Surrogate-model predictions

At the ML-HSE06 level, Ca on Hf's site next to interstitial N in monoclinic HfO2 in P21/c shows a binding energy of the complex (positive = bound) for Ca(Hf)^{-2} + N(i)^{-3} → (Ca(Hf)-N(i))^{-5} of -0.92 eV.